Values estimated by a neural network (not calculations).

1. glassy (ZnO)0.71(WO3)0.2(GeO2)0.09: ML-r²SCAN+rVV10 (remark: a learned potential made the glass) Young modulus 70 GPa
2. InxAl1−xP (x = 0.8125)/In0.0625Al0.3125Ga0.625As heterostructure, pseudomorphic on InP(110): ML-HSE06 + spin-orbit coupling (remark: this method failed a lab check) conduction band offset of In0.0625Al0.3125Ga0.625As with respect to In0.8125Al0.1875P -0.2 eV
3. Cmcm TiSi2(010) on P63mc CdSe(10-10): ML-r²SCAN+rVV10 with HSE06 band edges (remark: this method failed a lab check) n-type Schottky barrier height 0.0 eV
4. VPt2 on GaAs(001): ML-DFT-r2SCAN interfacial energy γ 0.9 J m⁻²
5. CsF(100)/Si(100) heterojunction, coincidence cell 2: ML-r²SCAN+rVV10 with HSE06 band edges valence band offset of CsF with respect to Si -4.0 eV
6. tetragonal B4Co4Mg(1 3 0) slab [P42/n]: ML-DFT-r2SCAN work function Φ 4.8 eV
7. Mn in the Al matrix (T = 800 K): ML-DFT-r2SCAN GB segregation free energy -0.1 eV
8. AlNbO4 [C2/c], Nb on Al's site: ML-r²SCAN with HSE06 band edges (remark: further charges may be stable) acceptor level (0/−) above Ev 4.6 eV